Q: What does ML-HSE06 + spin-orbit coupling give for CdxMg1−xSe (x = 0.875)/Hg0.1875Cd0.125Mg0.6875Se on InP(001) (remark: this method failed a lab check)?
A: The hole barrier from Cd0.875Mg0.125Se into Hg0.1875Cd0.125Mg0.6875Se is 0.29 eV.

Q: What does an ML model of a dielectric-dependent hybrid + spin-orbit coupling give for β-AlxIn1−xGaO3 (x = 0.5)/β-AlGaO3 on β-Ga2O3(010) (remark: this method failed a lab check)?
A: The electron barrier from β-Al0.5In0.5GaO3 into β-AlGaO3 is 1.20 eV.